orthorhombic Sc2Co2Si in Cmmm was studied in ML-r²SCAN, where its plasma energy equals 3.63 eV.
Within ML-r2SCAN+rVV10, the C15 HfMo2(110)/cubic ScPtSb(110) interface, fit 2 (remark: this method failed a lab check) is found to have an ideal work of separation (W_sep) of 3.20 J/m².
the rock-salt NaI(110)/cubic Si(110) interface was studied in ML-r2SCAN+rVV10 (remark: this method failed a lab check), where its ideal work of separation (W_sep) equals 0.52 J/m².
Al0.6875Ga0.3125P/ZnSe0.9375Te0.0625 on GaAs0.625P0.375(110) was studied in ML-HSE06 + spin-orbit coupling (remark: this method failed a lab check), where its conduction-band edge of ZnSe0.9375Te0.0625 above that of Al0.6875Ga0.3125P equals 0.05 eV.